Compound	Space group	Case	Theory	Four-phonon percentage of the total scattering rate of heat-carrying phonons
Sr$_2$SeTe	R$\bar{3}$m	at 300 K	ML-r²SCAN+rVV10	13.7